Machine-learning estimates for known or invented materials.

Calculations on the hexagonal CdS(11$\bar{2}$0)/cubic PbSe(100) heterojunction with ML-r2SCAN+rVV10 with HSE06 band edges yield a valence band discontinuity ΔE$_v$ (positive if higher in the film) of -1.48 eV.
Calculations on Ba$_3$Au$_2$Ga$_4$ (No. 12) with ML-r²SCAN yield a bulk elastic modulus of 43.1 GPa.
Calculations on Sb(0001) deposited on MgAl$_2$O$_4$(001) (spinel type) with ML-r2SCAN+rVV10 (remark: this method failed a lab check) yield a work of separation (WoS) of 0.31 J/m2.
Calculations on a dilute Pd solute in Ni (I4/mmm) with ML-r²SCAN yield an E$_{sol}$ relative to the pure solute element of 0.36 eV.
Calculations on the (0001) surface of Ga2TeS2 (P-31m) (from the bulk band edges) with ML-r2SCAN+rVV10 yield an IP of 5.84 eV.
Calculations on non-crystalline Al$_{18.4}$Sr$_{16.5}$B$_{13.6}$O$_{25.8}$N$_{25.8}$ with ML-r2SCAN+rVV10 (remark: a learned potential made the glass) yield a formation energy E$_f$ of -2.16 eV/atom.
Calculations on amorphous HfO$_2$ with a Cu$_3$Ti overlayer with ML-r²SCAN (remark: a learned potential made the glass) yield an unrelaxed W$_{sep}$ of 2.47 J/m2.
With ML-r2SCAN+rVV10, we obtain for a cubic ZrIr$_3$(100)/cubic LaRu$_2$(100) stack (remark: this method failed a lab check) a work of interfacial separation of 4.88 J/m2.
Calculations on Li$_{11}$Se$_6$ (No. 2) with ML-r²SCAN yield an elastic shear modulus of 20.0 GPa.
With ML-r2SCAN+rVV10 with HSE06 band edges, we obtain for the cubic RbBr(100)/rhombohedral LaAlO$_3$(0001) heterojunction a valence band discontinuity ΔE$_v$ (positive if higher in the film) of 0.32 eV.
Calculations on the cubic La$_2$Hf$_2$O$_7$(110)/tetragonal AgAuF$_4$(100) heterojunction with ML-r2SCAN+rVV10 with HSE06 band edges yield a valence band discontinuity ΔE$_v$ (positive if higher in the film) of 0.31 eV.
With ML-r2SCAN+rVV10, we obtain for Ag(001) on V-ended V3Si(001) (A15 structure) (remark: this method failed a lab check) a work of separation (WoS) of 2.60 J/m2.